Values estimated by a neural network for possibly hypothetical materials (not first-principles results)

amorphous Si68La21Zn11 oxide by ML-r2SCAN with HSE06's shift (remark: a learned potential made the glass; this method failed a lab check) => estimated Tauc gap 6.40 eV
Ti2GeMoO8 (space group I-4) by ML-r2SCAN => electronic permittivity 7.03
BiSiTe3 (space group Cc) by ML-r2SCAN+rVV10 (remark: without LO-TO splitting) => top optical phonon 463 cm-1
bcc niobium metal, single hafnium impurity atom by ML-r2SCAN => heat of solution from its element 0.28 eV